Approximate values: calculated results with some random noise added.

Approximate HSE06 association energy for E_F = E_v + E_g/2 (positive means attraction) for an Al–As defect pair (Al_Ge–As_Ge) in rutile germanium oxide: 0.6 eV.
The entry for HfSiO4 with a W3Ta metal gate (remark: a learned potential made the glass) records the approximate r²SCAN unrelaxed W_sep as 1.6 J m-2.
Checked the approximate HSE06 charge-state transition level (4+/2+) referenced to the VBM for Cl on O's site next to F on O's site in monoclinic ZrO2 (P21/c) and got 0.16 eV.
Applied to a vertical WSTe/WSeS heterostructure of monolayers, approximate r2SCAN+rVV10 with HSE06 band edges gives the conduction-band edge of the top layer above that of the bottom layer as 0.85 eV.
